Output of a DFT surrogate for real and hypothetical materials

With ML-r2SCAN meta-GGA, we obtain for Y4Ag3Au [P4/mmm] an estimated band gap of 0.00 eV.
Calculations on HfS2 (0001) [P-3m1]/Y2O3 (110) [Ia-3] with ML-r2SCAN+rVV10 with HSE06 band edges yield a valence offset (film less substrate) of -0.30 eV.
With ML-HSE06 on a learned potential's paths, we obtain for migration of the Na interstitial in monoclinic BaNa4Ta3NbGeO15 [Pc] (ion charge: 1, path: the easiest) a migration barrier of 0.40 eV.
With ML-r2SCAN meta-GGA, we obtain for hexagonal ZrS (zirconium monosulfide) [P63/mmc] a shear modulus of 83 GPa.
Calculations on monolayer MoS2 on NiTe2 with ML-r2SCAN+rVV10 with HSE06 band edges (remark: this method failed a lab check) yield an electron barrier of 0.54 eV.
Calculations on orthorhombic NbNi2Rh [Pmmn] with ML-r2SCAN meta-GGA yield a shear modulus of 88 GPa.
Calculations on ScWO4 [Pna21] with ML-r2SCAN+U yield a bulk modulus of 195 GPa.
With ML-r2SCAN+rVV10 with HSE06 band edges, we obtain for Pbcn FeAl3Si2(001) on Fd-3m MgAl2O4(110) (remark: this method failed a lab check) an electron barrier of 2.71 eV.
Calculations on monoclinic FeNi4Ag5 [C2/m] with ML-r2SCAN meta-GGA yield an estimated band gap of 0.00 eV.
Calculations on V_Ir^{×} in monoclinic Ir2AuPt2 [C2/m] (Ir-rich conditions) with ML-r2SCAN meta-GGA yield a formation energy of 0.65 eV.
Calculations on monoclinic RbMgHgAlTe4 [Pc] with ML-HSE06 hybrid DFT yield an estimated band gap of 2.10 eV.
With ML-HSE06 hybrid DFT, we obtain for the monoclinic Mg2WO5(001) surface [C2] (from the bulk band edges) an ionization energy of 8.07 eV.
Calculations on trigonal Ca3Zn2PtO9 [P-3m1] with ML-r2SCAN+U yield a formation energy of -1.82 eV per atom.
With ML-r2SCAN+rVV10, we obtain for the ZrSiTe/single-layer Bi2Te3 junction a unrelaxed work of separation of 0.27 J/m².
Calculations on the Pt7Cu/ZnO (10-10) interface with ML-r2SCAN with HSE06 band edges (remark: this method failed a lab check) yield an electron barrier of 0.55 eV.
With ML-r2SCAN meta-GGA, we obtain for tetragonal ThBiSb [I4/mmm] a formation energy of -0.82 eV per atom.